Output of a DFT surrogate for materials that may not exist.

Calculations on V2PdAgS4 in C2/m with ML-r²SCAN yield a Poisson's ratio σ of 0.326.
Calculations on CuAu2 in P-3m1 with ML-r²SCAN yield a Poisson's ratio σ of 0.419.
Calculations on VAuO4 in P2_1/m with ML-r2SCAN+U yield a Poisson's ratio σ of 0.283.
With ML-r²SCAN, we obtain for Ir3W in Fm-3m a Poisson's ratio σ of 0.255.
With ML-r²SCAN, we obtain for Zn12Sc26Mg26La in P4mm a Poisson's ratio σ of 0.251.
With ML-r²SCAN, we obtain for Al3Ni2Er in P6/mmm a Poisson's ratio σ of 0.233.
With ML-r²SCAN, we obtain for Ir2RuCa4Si in R-3m a Poisson's ratio σ of 0.322.
With ML-r²SCAN, we obtain for Tb3Ru2Be in P4/mmm a Poisson's ratio σ of 0.300.
With ML-r²SCAN, we obtain for Sr6Y2C in Fm-3m a Poisson's ratio σ of 0.270.
With ML-r²SCAN, we obtain for Mn2Ru5 in C2/m a Poisson's ratio σ of 0.262.
With ML-r²SCAN, we obtain for Nb8Si11As5 in P4mm a Poisson's ratio σ of 0.210.
With ML-r²SCAN, we obtain for Zn5V10Mn12Sr3 in P4mm a Poisson's ratio σ of 0.200.